Estimates for ideal, clean interfaces

| Crystal | Theory | Remark | Work of separation [J/m²] |
|---|---|---|---|
| cementite-type Cr₃C(011) deposited on rhombohedral Ga₂O₃(011̄2) | ML-r2SCAN+rVV10 | this method failed a lab check: work of separation | 3.1 |
| tetragonal Sn(110) deposited on monoclinic TaSb₂(001) | ML-r2SCAN+rVV10 | - | 2.1 |
| Pm-3m VIr3(110) on Pm-3m ZrRh3(100) | ML-r2SCAN+rVV10 | - | 5.51 |
| cubic ZrN(100) deposited on hexagonal Zr₃Al₃C₅(0001) | ML-r2SCAN+rVV10 | - | 1.92 |
| tetragonal Nb₅Te₄(100) deposited on hexagonal LaGa₂(0001) | ML-r2SCAN+rVV10 | - | 1.34 |
| cubic SrTiO₃(100) deposited on cubic LaN(100) | ML-r2SCAN+rVV10 | - | 3.36 |
| body-centered cubic W(110) deposited on trigonal Pd₃P₂S₈(0001) | ML-r2SCAN+rVV10 | this method failed a lab check: work of separation | 1.49 |
| hexagonal TiB₂(0001) deposited on hexagonal BaAg₅(0001) | ML-r2SCAN+rVV10 | - | 3.29 |
| cubic YPd₃(111) deposited on body-centered cubic Mo(100) | ML-r2SCAN+rVV10 | - | 3.51 |
| tetragonal TaO₂(100) deposited on face-centered cubic Th(100) | ML-r2SCAN+rVV10 | - | 1.94 |
| TaN(101̄0) (P6̄2m) deposited on rhombohedral CuRhO₂(011̄2) | ML-r2SCAN+rVV10 | this method failed a lab check: work of separation | 3.28 |
| P4/mbm YB4(001) on I4/mcm Mo5Si3(100) | ML-r2SCAN+rVV10 | - | 4.34 |
| orthorhombic PtSi(100) deposited on body-centered cubic Na(110) | ML-r2SCAN+rVV10 | - | 1.64 |
| cubic Cs₂TeBr₆(111) deposited on rhombohedral KDyS₂(0001) | ML-r2SCAN+rVV10 | - | 0.36 |
| cubic Ca(110) deposited on hexagonal AgCoO₂(101̄0) | ML-r2SCAN+rVV10 | this method failed a lab check: work of separation | 2.95 |
| spinel ZnCr₂O₄(100) deposited on cubic GaSb(100) | ML-r2SCAN+rVV10 | - | 1.59 |
| P63/mmc Er(0001) on P6/mmm SrAg5(11-21) | ML-r2SCAN+rVV10 | - | 2.29 |
| cubic YZn(110) deposited on orthorhombic Al₄CO₄(110) | ML-r2SCAN+rVV10 | this method failed a lab check: work of separation | 1.6 |
| Li(110) on TiO2(100) (rutile structure) | ML-r2SCAN+rVV10 | this method failed a lab check: a work of adhesion's change between two substrates | 1.81 |
| film of La(001) on TiN(110) | ML-r2SCAN+rVV10 | this method has passed no lab check, and failed one on pairs that react | 2.78 |
| Pm-3m YB6(111) on Pm-3m BaSnO3(100) | ML-r2SCAN+rVV10 | this method failed a lab check: work of separation | 1.85 |
| Fm-3m TbTe(100) on Fd-3m Fe3O4(100) | ML-r2SCAN+rVV10 | - | 2.1 |
| orthorhombic V₂MoO₈(010) deposited on hexagonal ZnS(101̄0) | ML-r2SCAN+rVV10 | - | 0.98 |
| tetragonal Nb₃B₂(100) deposited on CsCl-type TiTc(110) | ML-r2SCAN+rVV10 | - | 4.87 |